Crystal  Space group  Case  Functional  Remark  Result
a-Ge-Te-Sn (29 at.% Te and 26 at.% Sn, balance Ge)  -  -  ML-r²SCAN+rVV10  a learned potential made the glass  Young's modulus of elasticity 42.0 GPa
ReHf₂Mo₃N₆  C2/m  -  ML-DFT (r2SCAN)  -  shear modulus μ 147 GPa
ordered MgSe₀.₆S₀.₄  R3̄m  -  ML-r²SCAN+rVV10  -  heat of formation -1.58 eV per atom
Al₅Co₂(0001)  P6₃/mmc  -  ML-RPBE  -  RPBE ΔE_ads(*H) -0.55 eV
a-B₀.₅₄₅N₀.₄₅₅:H (45 at.% H, density 2.246 g/cm³)  -  -  ML-r²SCAN+rVV10  a learned potential made the glass  formation energy per atom -0.39 eV per atom
BiOF(001) (P4/nmm)/La₂TiO₅(001) (Pnma), coincidence cell 2  -  -  ML-r²SCAN+rVV10 with HSE06 band edges  -  valence band discontinuity ΔE_v (positive if higher in BiOF) -0.65 eV
Li16Ga7Al8BSe32  I-4  -  ML-HSEsol  -  heat of formation -1.11 eV per atom
Ag₆Zn₂Mg₄Sr₉P₁₂  Cm  -  ML-DFT (r2SCAN)  -  shear modulus μ 36.5 GPa
LaGeC  Cmcm  (130) surface  ML-DFT (r2SCAN)  -  specific surface energy 0.69 J/m^2
BiAl2Te4  P4/nnc  -  ML-r²SCAN+rVV10  without LO-TO splitting  highest Γ-point phonon frequency 373 cm⁻¹
Ru2Si on ZnO(10-10)  -  -  ML-r²SCAN with HSE06 band edges  this method failed a lab check  φ_Bn -0.12 eV
Bi₂LaO₄Br(0 0 1)  P4/mmm  -  ML-r²SCAN+rVV10  -  ionisation energy 6.99 eV
TlWF6  Pmmn  -  ML-r²SCAN+U  -  shear modulus μ 8.0 GPa
niobium diphosphide  P6/mmm  -  ML-DFT (r2SCAN)  -  intrinsic resistivity at 300 K 30.9 μΩ·cm
InAlAs (In content 50%)/In₀.₁₈₇₅Al₀.₈₁₂₅As₀.₇₅Sb₀.₂₅ heterojunction grown on Cd₀.₆₂₅Mg₀.₃₇₅S(110)  -  -  ML-HSE06 with spin–orbit coupling  this method failed a lab check  conduction band discontinuity ΔE_c (positive if higher in In₀.₁₈₇₅Al₀.₈₁₂₅As₀.₇₅Sb₀.₂₅) 0.21 eV
Cu3V4S8  Cm  -  ML-DFT (PBEsol)  -  intrinsic resistivity at 300 K 203 μΩ·cm
Hg₀.₅Mg₀.₅S₀.₈₁₂₅Se₀.₁₈₇₅/MgSe heterojunction grown on InP(110)  -  -  ML-HSE06 with spin–orbit coupling  this method failed a lab check  conduction band discontinuity ΔE_c (positive if higher in MgSe) 1.35 eV
Hf₄BaO₉  Cc  Hf-site vacancy  ML-r²SCAN with HSE06 band edges  further charges may be stable  (0/-1) charge transition level above the VBM 1.45 eV
β-Al₀.₂₅In₀.₅Ga₁.₂₅O₃/β-Al₀.₇₅In₀.₂₅GaO₃ heterojunction grown on β-Al₁.₂₅In₀.₂₅Ga₀.₅O₃(001)  -  -  an ML model of a dielectric-dependent hybrid with spin–orbit coupling  this method failed a lab check  valence band discontinuity ΔE_v (positive if higher in β-Al₀.₂₅In₀.₅Ga₁.₂₅O₃) 0.24 eV
VMgLiO₄(0 0 1)  Imma  from the bulk band edges  ML-r²SCAN+U+rVV10  -  ionisation energy 7.90 eV
beryllium chloride  Ibam  Nb on the Be site  ML-hybrid DFT (HSE06)  further charges may be stable  (+1/0) charge transition level above the VBM 3.09 eV
Dy₂TeSe₂  Immm  -  ML-hybrid DFT (HSE06)  -  heat of formation -1.99 eV per atom
SnTe2  P-3m1  Te migration by the vacancy mechanism, charge: -2, path: the easiest  ML-HSE06 on a learned potential's paths  -  migration energy ΔE_m 0.81 eV
a-Zr-Ge-Sb-As (30 at.% Ge, 15 at.% Sb and 7 at.% As, balance Zr)  -  -  ML-DFT (r2SCAN)  a learned potential made the glass  static dielectric constant ε_0 19.8
C₆H₁₂N₂S₄  C2/m  neutral N-site vacancy, N-rich limit  ML-DFT (r2SCAN)  -  E_form 1.90 eV
Sn₄Ni₃NbZr₅Ca₃  Cm  -  ML-DFT (r2SCAN)  -  shear modulus μ 45.8 GPa
AlTa₂As  R3m  neutral Al-site vacancy, Al-rich limit  ML-DFT (r2SCAN)  -  E_form 2.29 eV
Ba₀.₅Pb₀.₅Hf₀.₂₅Ge₀.₇₅O₃/SrSnO₃ heterojunction grown on Ba₀.₅Pb₀.₅TiO₃(001)  -  -  an ML model of a dielectric-dependent hybrid with spin–orbit coupling  this method failed a lab check  conduction band discontinuity ΔE_c (positive if higher in SrSnO₃) 0.09 eV
HfLaCuSe₃  P1̄  -  ML-DFT (r2SCAN)  -  hole effective mass m_p* 0.80 m0
a-Te-As-Ga-Ge (26 at.% As, 23 at.% Ga and 5 at.% Ge, balance Te)  -  -  ML-r²SCAN with HSE06's shift  a learned potential made the glass; this method failed a lab check  estimated Tauc gap 0.81 eV
ordered Hg₀.₇₅Cd₀.₂₅S  I4̄2m  interstitial H atom  ML-r²SCAN+rVV10 with HSE06 band edges  further charges may be stable  (+1/0) charge transition level above the VBM 0.81 eV
B3AsO6  Pa-3  -  ML-DFT (r2SCAN)  -  shear modulus μ 4.9 GPa